Formula, Space group, System, Method, Remark, Result
tetragonal Ca8La4Ga3Sn3, "P4/mcc, No. 124", -, ML-r2SCAN, -, plasma frequency 1.40 eV
Co9Si3Sn3Ge6Ir8, C2, -, ML-r2SCAN, without LO-TO splitting, highest zone-center phonon 398 cm-1
Mg2Sc2O5, P212121, -, ML-r2SCAN, -, hole mass 5.1 m_e
tetragonal LaAsOS2, "P4/nmm, No. 129", at 300 K, ML-r2SCAN, -, isotopically pure lattice thermal conductivity 3.9 W/(m K)
monoclinic Ga2Se3 (gallium(III) selenide), "P21/c, No. 14", (010) face, ML-r2SCAN+D4, -, ionization potential 5.97 eV
monoclinic Zn2Sn2Sb3As, "C2, No. 5", -, ML-r2SCAN+rVV10, -, bulk modulus 53 GPa
amorphous Si69B21H10 (2.318 g/cc), -, -, ML-r2SCAN+rVV10, a learned potential made the glass, Young's modulus 120 GPa
monoclinic RbLa(NH2)4, "C2/c, No. 15", -, ML-r2SCAN, -, electron effective mass 0.49 m_e
amorphous Si68Sc32 oxynitride with 35% N, -, -, ML-r2SCAN, a learned potential made the glass, formation energy -2.43 eV/atom
β-Al0.75In0.5Ga0.75O3/β-Al1.25Ga0.75O3 interface (substrate: β-Al1.5Ga0.5O3(010)), -, -, an ML model of a dielectric-dependent hybrid + SOC, this method failed a lab check, hole barrier from the first layer into the second 0.24 eV
orthorhombic YMg4Ag2, "Cmmm, No. 65", -, ML-r2SCAN, -, formation energy -0.14 eV/atom
InAlAs2(001)/TiSb2 interface, -, -, ML-r2SCAN, -, interface energy 0.82 J/m²